* Fm-3m PbS(110) on I41/amd CaCrO4(100): ML-r2SCAN+rVV10 with HSE06 band edges valence band discontinuity ΔEv (positive if higher in PbS) 3.44 eV